2L-CrPS3; ML-r²SCAN+rVV10 (remark: this method failed a lab check); work of separation: 0.270 J/m²
amorphous zinc-selenium-sulfur (6 at.% Zn, 54 at.% Se and 40 at.% S); ML-r²SCAN+rVV10 (remark: a learned potential made the glass); Young's modulus: 12.1 GPa